ML-r²SCAN gives intermetallic LuAu2In4 (space group P2_1/m, monoclinic) an E_f of -0.42 eV/atom.